These calculated values have been blurred a little, so none is exact

According to approximate HSE06, the Sc-on-Hf substitution immediately neighbouring the C-on-O substitution in Hf0.5Zr0.5O2 in hafnia's polar orthorhombic form, with Hf and Zr in alternate (001) planes (remark: the host may rearrange around C_O–Sc_Hf(+3); the host may rearrange around C_O(+4)) has a binding energy of the +3 complex of 1.21 eV.
At the approximate HSE06 level, the first-neighbour pair formed by O occupying one N site and O occupying one N site in BN (space group F-43m) shows a reaction energy gain for O_N(-1) + O_N(+1) → O_N–O_N(0) of 2.37 eV.
According to approximate HSE06, Al on Ge's site next to Al on Ge's site in quartz-type GeO2 has a reaction energy gain for Al_Ge(-1) + Al_Ge(0) → Al_Ge–Al_Ge(-1) of 1.04 eV.
According to approximate HSE06, Be on In's site next to Zn on In's site in zinc-blende InP (remark: the host may rearrange around Be_In–Zn_In(0)) has a E_B (neutral) of 0.29 eV.
According to approximate HSE06, O on As's site next to a vacancy of As in zinc-blende AlAs (space group F-43m) (remark: the host may rearrange around O_As–v_As(+1); the host may rearrange around O_As–v_As(0); O_As–v_As can rearrange into a lower defect) has a E(+1/0) − E_VBM of 1.14 eV.
At the approximate HSE06 level, sulfur migration by the interstitial mechanism in ZnTe (space group F-43m) (zinc-blende, charge -2) shows a migration barrier (in all three dimensions) of 0.7 eV.
At the approximate HSE06 level, a nearest-neighbor pair of Mg at a Si site and a Cl atom occupying a C site in 4H-SiC shows a charge-neutral pair binding energy of 6.35 eV.
According to approximate HSE06, the Al-on-Si substitution and substitutional Si on the Hf site on neighbouring sites in zircon-type HfSiO4 (remark: Al_Si–Si_Hf can rearrange into a lower defect) has a position of the -2/-3 level above the VBM of 6.17 eV.
According to approximate HSE06, a vacant oxygen site beside an oxygen vacancy in monoclinic ZrO2 has a binding energy of the pair in charge state -2 of 0.09 eV.
At the approximate HSE06 level, gold on the silicon site paired with interstitial carbon in diamond cubic Si (space group Fd-3m) (remark: Au_Si–C_i(+1) can rearrange into a lower defect; Au_Si–C_i can rearrange into a lower defect) shows a binding energy of the complex formed via Au_Si(0) + C_i(+1) → Au_Si–C_i(+1) of 1.07 eV.
According to approximate HSE06, a Zn atom occupying an Al site beside a Zn_Al substitution in α-Al2O3 has an energy of the -1/-2 transition above the valence band top of 2.04 eV.
At the approximate HSE06 level, a nearest-neighbor pair of Sn substituting for Zn and In on the Zn site in wurtzite ZnO (space group P63mc) shows an energy released by the reaction In_Zn(+1) + Sn_Zn(+1) + e⁻ → In_Zn–Sn_Zn(+1) of 0.39 eV.
At the approximate HSE06 level, Sc on Hf's site next to Zr on Hf's site in monoclinic HfO2 (space group P21/c) shows a fixed-charge binding energy (q = 0) of 0.03 eV.
At the approximate HSE06 level, the Al_Mg-N_O pair in rock-salt MgO shows a (+1/0) level measured from the valence band maximum of 1.85 eV.
At the approximate HSE06 level, a nearest-neighbor pair of an aluminum vacancy and strontium in place of one lanthanum atom in rhombohedral LaAlO3 (remark: the host may rearrange around Sr_La–v_Al(0)) shows a location of ε(0/-4) above the valence band edge of 1.48 eV.
According to approximate HSE06, substitutional hafnium on the aluminum sublattice paired with substitutional hafnium on the aluminum sublattice in wurtzite AlN has a charge transition level (-1/-2) below the conduction band minimum of 0.19 eV.
According to approximate HSE06, a N atom occupying a Se site paired with a N atom occupying a Se site in zinc-blende ZnSe (space group F-43m) has a binding energy of the pair in charge state +3 of 3.76 eV.
At the approximate HSE06 level, Si on C's site next to interstitial C in cubic diamond (C) shows a 0/-2 level relative to the VBM of 2.95 eV.
At the approximate r2SCAN level, Ni migration by the interstitial mechanism in BAs (space group F-43m) (zinc-blende, charge 0) shows a rate-limiting migration barrier (in all three dimensions) of 0.95 eV.
At the approximate HSE06 level, the Be_Ga-Cd_Ga complex in wurtzite GaN shows a (-1/-2) level measured from the valence band maximum of 1.35 eV.
According to approximate HSE06, a complex of one Mg atom in place of a host Si atom and the Mg-on-Si substitution at nearest-neighbour separation in β-Si3N4 has a -2/-3 level below the conduction band minimum of 3.47 eV.
At the approximate HSE06 level, Nb on the W sublattice directly beside one N atom in place of a host S atom in bulk 2H-WS2 shows a stabilization energy of the pair in N_S(0) + Nb_W(-1) → N_S–Nb_W(-1) of 0.05 eV.
At the approximate HSE06 level, the Si-on-In substitution with the Zn-on-In substitution as its nearest neighbour in bixbyite In2O3 (remark: the host may rearrange around Si_In–Zn_In(+2); the host may rearrange around Zn_In(+1)) shows a complex binding energy for total charge +2 of 0.62 eV.
At the approximate HSE06 level, F in place of one O atom paired with substitutional N on the O sublattice in β-Ga2O3 (remark: F_O–N_O(+4) may not be converged) shows a binding energy (positive if they attract) (F_O(+1) + N_O(+3) → F_O–N_O(+4)) of -1.16 eV.